Machine-learning estimates for materials that may not exist:

compound	space group	theory	result
CaPd2In2	I4/mmm	ML-r2SCAN	plasma frequency 5.88 eV
Y2Cu3Sb4	P-4m2	ML-r2SCAN	plasma frequency 4.54 eV
SrMg8Pd4	I4/mmm	ML-r2SCAN	plasma frequency 5.12 eV
Zr3NbSb	C2/m	ML-r2SCAN	plasma frequency 2.43 eV
Nb12InSb3	Pmmm	ML-r2SCAN	plasma frequency 2.72 eV
La12Co3GeRu3	Cm	ML-r2SCAN	plasma frequency 1.65 eV
SrFeCoAg24Sb3P2	Amm2	ML-r2SCAN	plasma frequency 2.96 eV
SiZr2MgPt4	R-3m	ML-r2SCAN	plasma frequency 4.04 eV
Ni4PtAl5	P4/mmm	ML-r2SCAN	plasma frequency 6.59 eV
Sc6Ge4Pd6C5	I41/acd	ML-r2SCAN	plasma frequency 2.18 eV
PrNiGe	Pnma	ML-r2SCAN	plasma frequency 2.84 eV
ScRhGa	Pnma	ML-r2SCAN	unscreened plasma frequency ωp from the r²SCAN functional 3.85 eV
Ti23B6	Fm-3m	ML-r2SCAN	plasma frequency 1.47 eV
Ac2TaTePd	R32	ML-r2SCAN	plasma frequency 2.14 eV
La3V18FeSi3Ge18	P1	ML-r2SCAN	plasma frequency 1.13 eV
CoMnN2	P-4m2	ML-r2SCAN	plasma frequency 2.52 eV
ScMoGe	P4/nmm	ML-r2SCAN	plasma frequency 3.72 eV
Ba4Mg3In	P-62c	ML-r2SCAN	plasma frequency 1.92 eV
CaLa2Sc3Zn4Cu2	P2/m	ML-r2SCAN	plasma frequency 2.78 eV
CaRu2Ga6	P-421m	ML-r2SCAN	plasma frequency 2.21 eV
Ca2ScPt4Si3	P-4m2	ML-r2SCAN	plasma frequency 3.55 eV
Co2PbGe3	I-4m2	ML-r2SCAN	plasma frequency 3.11 eV
Ag2MgSn2Se6	C2/m	ML-r2SCAN+rVV10	plasma frequency 0.51 eV
KMg4Ag	Pmma	ML-r2SCAN	plasma frequency 4.83 eV
AgSbO2	P4mm	ML-r2SCAN	plasma frequency 1.34 eV
Sb	Pm-3n	ML-r2SCAN	plasma frequency 8.22 eV
Sc4BiPTe2	P2/m	ML-r2SCAN	plasma frequency 3.09 eV
CaAg4In2	Imm2	ML-r2SCAN	plasma frequency 5.24 eV
BaIrMgN	P4/nmm	ML-r2SCAN	plasma frequency 4.61 eV
Al2Ta3Zn	P63/mmc	ML-r2SCAN	plasma frequency 3.63 eV
Fe2NiPt3	Cmmm	ML-r2SCAN	plasma frequency 5.73 eV
Nb14MoAl	P4/mmm	ML-r2SCAN	plasma frequency 5.48 eV